compound; space group; system; theory; VBM depth below vacuum [eV]
Ti4WO11; P21/m; (001) surface, from the bulk band edges; ML-r2SCAN+U; 8.15
cubic Po2Si; Fm-3m, cubic; (110)-oriented surface, from the bulk band edges; ML-HSE06; 4.75